# Properties predicted by machine learning (not first-principles results)

[ML-r2SCAN] Rh2AlSn2 (C2/m): Drude plasma energy ħΩ_p = 4.42 eV
[ML-r2SCAN] I2 O15 S1 Se3 (Pmc21): static εr = 13.8